# Estimates from a network trained on simulations for materials that may not exist (not first-principles results)

CaSnO<sub>3</sub> in Ibca, interstitial Ca (Ca<sub>i</sub>) by ML-r2SCAN with HSE06 band edges (remark: further charges may be stable) -> transition level above valence band (+1/0) 3.87 eV
MgHgCd2Se4 in I-42m, Fe on Mg's site by ML-HSE06 hybrid DFT (remark: further charges may be stable) -> transition level above valence band (+1/0) 0.63 eV
Li<sub>3</sub>In<sub>2</sub>AsP<sub>2</sub>O<sub>12</sub> in C2/c, O-site vacancy (VO) by ML-HSE06 hybrid DFT (remark: further charges may be stable) -> transition level above valence band (+1/0) 2.20 eV
In<sub>2</sub>GeSe<sub>2</sub> in R3m, antisite In on the Se sublattice (InSe) by ML-HSE06 hybrid DFT (remark: further charges may be stable) -> transition level above valence band (+1/0) 0.61 eV